Read every value below as a machine-learned estimate of what the stated method would give, not as a calculation or measurement. Some random noise has been added.

The ML-predicted HSE06 result for the binding energy (separated minus paired, all defects neutral) of the Au adatom in the first coordination shell of a single Sc adatom in monolayer MoSe2 is 3.4 eV.
For reference, the ML-predicted r2SCAN segregation energy (energy change on moving the dopant from inside the semiconductor to its most stable interface site) for the Cl interstitial at the interface of ScGe on Si(001) (remark: an idealized interface) is -4.18 eV.
The work of separation (relaxed separated slabs minus the joined interface, per unit area, with the impurity on its preferred side) obtained with ML-predicted r2SCAN for the Zn(0001)/Ti-ended Ti2AlC(0001) (211 MAX structure) interface with 1/4 ML of B (remark: not checked against measurements) is about 3.2 J/m2.
ML-predicted r2SCAN dopant segregation energy for the Li_i defect placed at the ZrH-on-Si(110) interface (remark: an idealized interface): -0.43 eV.
For the incremental binding energy (separate cluster and interstitial minus the combined complex, all neutral) of Ge (Fd-3m) containing an extra W atom between lattice sites attached to the dopant-decorated vacancy P2V, ML-predicted HSE06 yields 3.5 eV.
The binding energy that ML-predicted HSE06 assigns to an extra Ni atom between lattice sites with an interstitial W atom as its nearest neighbour in SiC (F-43m) (remark: all defects neutral) is 2.0 eV.
Within the ML-predicted r2SCAN+rVV10 approximation, the work of separation after relaxation for wurtzite-type ZnO(11-20) covered first with 0.92 ML of H and then with Pt(111) (remark: this method failed a lab check: a work of adhesion's change between two substrates) takes the value about 1.9 J/m².
The ML-predicted r2SCAN number for the segregation energy (negative when the best interface site is more stable than a site inside the semiconductor) of Zn on a host lattice site at the interface between Pb (fcc) and Si(110) (remark: an idealized interface) is -1.80 eV.
The predicted film-substrate work of separation (including relaxation, with the impurity remaining on the surface where it is more stable) for the Au(111)/WB(112) (α-MoB structure) stack with Mn at a dose of 2.6e14 cm^-2 between the layers (remark: not checked against measurements), using ML-predicted r2SCAN, is 2.18 J/m².
The value we adopt for the ML-predicted r2SCAN interface segregation energy (lowest-energy interface site minus semiconductor bulk site) of VGe2 on Si(001) with substitutional Te at the interface (remark: an idealized interface) is about -2.2 eV.
For InGaZnO4 with a vacant O site sitting right next to B on the Ga sublattice, we find the ML-predicted HSE06 pair stabilization energy (energy saved by combining two neutral defects into a neutral complex) to be about 0.6 eV.
The ML-predicted HSE06 data give the defect-defect binding energy for the nearest-neighbour pair of Zr at an interstitial site and the Sb_O substitutional defect in β-Ga2O3 (remark: all defects neutral) as 1.0 eV.
The table lists the ML-predicted HSE06 binding energy (separated minus paired, all defects neutral) for the nearest-neighbour pair of B at a site normally held by Ge and Y substituting for Ge in SiGe (F-43m) as 0.9 eV.
ML-predicted HSE06 puts the pair binding energy (energy of the isolated neutral defects minus that of the neutral pair) for HfSiO4 (I41/amd) with Ag at a site normally held by Si sitting right next to the La-on-Si substitution at 0.3 eV.
